Estimates, from a fitted model

# ML-estimated bulk modulus B [GPa]; ML-estimated volume per atom [Å³ per atom]; ML-estimated modulus of elasticity [GPa]
Hg0.8Co0.2O = 69 15.04 50
NiH5CNCl2O2 = 21.1 11.64 31.9
HfIn8Pb9S23 = 47.0 23.6 59
Ir0.8Ru0.2 = 338 13.96 532
YRh3B0.8C0.2 = 188 14.31 211
InHS2 (Pnma) = 28.1 20.4 38.7
Ba2HgS3 = 43.6 28.6 55
Ti4Zn2O (Fd-3m, No. 227) = 153 14.08 199
Lu2Te2O7 = 84 14.42 100
Eu2Sn = 31.0 34.6 49.5
NH4Sb4O6Br = 29.1 14.57 37.4
Mn(CN)2 = 40.5 15.71 37.8
FeSe4Sb2 = 32.1 24.8 35.4
Cu5Ge = 132 12.28 134
Fe1.8Co0.2SiO4 = 144 10.80 138
SrReF9 = 25.1 14.14 35.9
ErVS4 = 60 21.6 60
PdScYb = 72 22.9 58
CaAu2C4N4 = 22.0 18.14 30.7
ZnSr3Nb2O9 = 146 12.86 163
MnPt3O = 204 13.85 177
Na1.74K0.26O = 49.1 15.06 68
Sr3Ca7Ge8O26 = 90 14.20 87
Yb2Te3O12 = 99 12.98 140